Approximate values: calculated results with some random noise added.

Q: What is the approximate r2SCAN+rVV10 with HSE06 band edges electron barrier for Ni2Si(001) on Ca2Si(001) (remark: this method failed a lab check: a barrier's change between two metals on one substrate)? A: about 0.58 eV.
Approximate hybrid DFT (HSE06) puts the binding energy (positive if they attract) (between neutral defects) for Hf on In's site next to interstitial F in bixbyite In2O3 (Ia-3) (remark: Hf_In–F_i can rearrange into a lower defect; F_i can rearrange into a lower defect) at about 2.58 eV.
For a N-for-O substitution neighboring a Ca-for-Zr substitution in monoclinic O2Zr (P21/c), approximate DFT (r2SCAN) gives the lowest energy found relative to the nearest pair (charge -3, 4.47 Å apart) as about -0.01 eV.
In the approximate r2SCAN+rVV10 with HSE06 band edges description of 1L-PtSSe/1L-MoTe2, the electron barrier from the lower sheet into the upper is about 0.09 eV.
The approximate r2SCAN with HSE06 band edges prediction for the electron barrier of Gd5Si3 on Si(001), with segregated W (remark: this method failed its lab check; 4f levels left out) is 0.47 eV.
Approximate hybrid DFT (HSE06) binding energy (positive if they attract) (Fermi level at mid-gap) for Te on Sb's site next to interstitial H in zinc-blende GaSb (F-43m) (remark: the host may rearrange around Te_Sb–H_i(0)): about 0.67 eV.
For the binding energy (positive if they attract) (between neutral defects) of a C monovacancy neighboring a B-for-Si substitution in zinc-blende CSi, approximate hybrid DFT (HSE06) yields about 3.5 eV.
Using approximate r2SCAN (Ansatz, on VASP's structure, k points: 4), we find that the segregation energy from the bulk for substitutional P on Si site 1 (1 Ni and 3 Si neighbors) in the film of the amorphous Ni0.50Si0.50/Si contact (sample 3) is about -1.1 eV.
The hole barrier that approximate r2SCAN+rVV10 with HSE06 band edges assigns to Ti5Al2C3(0001) on AgAlS2(110) (remark: this method failed a lab check: a barrier's change between two metals on one substrate) is about 2.6 eV.
With exchange and correlation described by approximate r2SCAN+rVV10 with HSE06 band edges, the electron barrier from the lower sheet into the upper for WSi2N4 on HfSe3 is about 2.10 eV.
With the approximate HSE06+SOC functional, the electron barrier from the first layer into the second for the In0.1875Al0.8125As0.75Sb0.25/In0.375Ga0.625As0.875Sb0.125 heterojunction (substrate: InP(001)) works out to about -0.69 eV.
Within approximate dielectric-dependent hybrid+SOC, the hole barrier from the first layer into the second for the BaTiO3/La0.5Y0.5Al0.25In0.75O3 heterojunction (substrate: La0.5Y0.5Al0.25In0.75O3(001)) comes to 0.13 eV.
